Estimates, from a fitted model

# ML-estimated hardness [GPa]; ML-estimated linear thermal expansion coefficient [10⁻⁶ K⁻¹]; ML-estimated volume per atom [Å³]; ML-estimated enthalpy of formation [eV/atom]
Ta1 Ti1 Zr1, 2.92 6.8 19.69 -0.04
B1 Pt4 Rh2 Sc2, 6.6 9.5 14.56 -0.92
Al0.2Zr0.8Ru, 9.1 7.9 16.45 -0.71
Hf0.53Nb0.47B2, 19.0 6.2 9.35 -0.94
Ca2 O4 Zr1, 7.5 10.6 13.25 -3.58
C12Si3H15N13, 1.89 24.6 12.16 -0.03
Ge1 Ni2 V5, 9.0 9.7 13.05 -0.31
Pd4 Sn13 Sr3, 2.95 16.8 24.6 -0.54
Cs0.95Rb0.05Cl, 0.213 47.8 35.9 -2.30
Ta1.42Mn1.58, 10.0 8.9 14.17 -0.16
P1 Pt1 Sm1, 5.3 11.3 19.36 -1.42
Mn0.58Co0.0967Ga0.3333Fe0.29, 5.3 15.9 12.81 -0.19
Cs3 Ga1 H6 S6, 1.07 27.6 23.3 -0.79
Ga2 Ni2 Yb1, 4.51 14.4 16.07 -0.55
Nb1 Rb1 Se1, 1.92 22.6 28.7 -0.89
Fe2 Sn2 Y1 (I4/mmm), 3.37 13.0 19.75 -0.33
F3 O6 Sm3 W1, 6.5 10.1 13.05 -3.55
In8 Se3, 0.73 20.3 26.6 -0.30
Ce2 Sn1, 2.14 13.0 31.4 -0.68
B1 Mo1 N1, 23.6 6.1 8.93 -0.65
Cr1 Fe1 Pd1, 2.19 14.6 13.47 -0.04
Cu12 Yb1, 4.20 15.6 12.92 -0.08
Cs1 O3 Sb1, 2.72 19.0 18.60 -1.84
Eu1 Mo1 O4, 6.3 10.4 13.87 -2.76